Rough figures, taken from calculations and perturbed at random.

Within the approximate PBE0 approximation, the trap level E$_t$ − E$_v$ (1+/0) for F at an interstitial site adjacent to In-site Mo in bixbyite diindium trioxide takes the value 3.16 eV.
The approximate hybrid DFT (HSE06) data give the trap level E$_t$ − E$_v$ (1−/2−) for Hf-site Ta adjacent to Hf-site Mg in hafnium zirconate (Pc, #7, alloy in an ordered configuration) as about 4.8 eV.
In the case of Al-site Hf adjacent to Al-site C in alpha-aluminum(III) oxide (R$\bar{3}$c, #167) (remark: C_Al–Hf_Al(0) has rearranged away from the named sites; C_Al–Hf_Al(-2) has rearranged away from the named sites), the trap level E$_t$ − E$_v$ (0/2−) from approximate DFT (r2SCAN) is 5.0 eV.
With the approximate hybrid DFT (HSE06) functional, the trap level E$_t$ − E$_v$ (1+/1−) for the O vacancy adjacent to Hf-site Ti in polar orthorhombic hafnium(IV) oxide (Pca2$_1$, #29) works out to about 3.84 eV.
The short answer is that the approximate hybrid DFT (HSE06) trap level E$_t$ − E$_v$ (1+/0) for Mo-site Re adjacent to S-site C in 2H-moly disulfide is about -0.1 eV.
Our approximate hybrid DFT (HSE06) estimate of the trap level E$_t$ − E$_v$ (1−/2−) for As-site O adjacent to Ga-site Mg in zinc-blende gallium monoarsenide (F$\bar{4}$3m, #216) is about 1.66 eV.
With exchange and correlation described by approximate DFT (r2SCAN), the acceptor ionization energy (0/1−) for Ga-site In adjacent to Ga-site Ca in beta-gallium sesquioxide (C2/m, #12) is 0.27 eV.
Method: approximate DFT (r2SCAN); property: acceptor ionization energy (0/1−); structure: the O vacancy adjacent to Al-site Hf in theta-aluminum(III) oxide (C2/m, #12); value: 4.4 eV.
The predicted trap level E$_t$ − E$_v$ (1+/0) for Li at an interstitial site adjacent to Hf-site La in monoclinic hafnium(IV) oxide (P2$_1$/c, #14), using approximate hybrid DFT (HSE06), is about 0.83 eV.
The approximate PBE0 prediction for the trap level E$_t$ − E$_v$ (2+/1+) of a Si-on-N antisite adjacent to Si-site Ge in β-trisilicon tetranitride (remark: Ge_Si–Si_N(+1) can rearrange into a lower defect; the host may rearrange around Ge_Si–Si_N(+1); Ge_Si–Si_N can rearrange into a lower defect) is 1.70 eV.
This section concerns F on N's site next to interstitial H in wurtzite GaN (P63mc), whose trap level E$_t$ − E$_v$ (3+/1+) in approximate hybrid DFT (HSE06) is about 1.05 eV.
